Mg2HgZnS4 (I-42m, #121)
functional: ML-r2SCAN
isotropic average of the lattice thermal conductivity tensor at 300 K without isotopic disorder (phonon Boltzmann equation, r2SCAN meta-GGA): 4.1 W/m-K

PO(AsO4) (C2, #5), temperature: 300
functional: ML-r2SCAN
isotropic average of the lattice thermal conductivity tensor at 300 K without isotopic disorder (phonon Boltzmann equation, r2SCAN meta-GGA): 9.3 W/m-K

Rh2MoO6 (P21, #4), at 300 kelvin
functional: ML-r2SCAN
isotopically pure κ_ph: 19.3 W/m-K

Rb3K3Se2S4 (P-62m, #189)
functional: ML-r²SCAN+rVV10
isotropic average of the lattice thermal conductivity tensor at 300 K without isotopic disorder (phonon Boltzmann equation, r2SCAN meta-GGA): 0.90 W/m-K

Be3Zn4BAsSeS6 (R3m)
functional: ML-r²SCAN+rVV10
isotropic average of the lattice thermal conductivity tensor at 300 K without isotopic disorder (phonon Boltzmann equation, r2SCAN meta-GGA): 23.2 W/m-K

GeTe2 (P21/c, #14), at 300 kelvin
functional: ML-r²SCAN+rVV10
isotopically pure κ_ph: 0.60 W/m-K

Be9C3N2 (P2/m), temperature: 300
functional: ML-r2SCAN
isotropic average of the lattice thermal conductivity tensor at 300 K without isotopic disorder (phonon Boltzmann equation, r2SCAN meta-GGA): 29.8 W/m-K

MnH2CPO6 (C2/m, #12), at 300 kelvin
functional: ML-r²SCAN+U
isotopically pure κ_ph: 2.48 W/m-K

RbBaHgBi (F-43m), at 300 K
functional: ML-r2SCAN
isotopically pure κ_ph: 0.48 W/m-K

Cs6U3Mn2P8O31 (P-3m1, #164), at 300 kelvin
functional: ML-r²SCAN+U
isotopically pure κ_ph: 0.90 W/m-K

CsY2CuS4 (P21, #4), temperature: 300
functional: ML-r2SCAN
isotropic average of the lattice thermal conductivity tensor at 300 K without isotopic disorder (phonon Boltzmann equation, r2SCAN meta-GGA): 1.81 W/m-K

Ag2CuTaS4 (Pmn21), at 300 K
functional: ML-r2SCAN
isotopically pure κ_ph: 0.55 W/m-K

Zn3GaAlO6 (Aem2, #39), at 300 kelvin
functional: ML-r2SCAN
isotopically pure κ_ph: 21.0 W/m-K

RbMgMoF6 (Imma, #74), at 300 kelvin
functional: ML-r²SCAN+U
isotopically pure κ_ph: 1.18 W/m-K

Mg2CuNi3O6 (P1, #1), at 300 kelvin
functional: ML-r2SCAN
isotopically pure κ_ph: 12.4 W/m-K

Rb5GaS4 (P21/m, #11)
functional: ML-r²SCAN+rVV10
isotropic average of the lattice thermal conductivity tensor at 300 K without isotopic disorder (phonon Boltzmann equation, r2SCAN meta-GGA): 0.47 W/m-K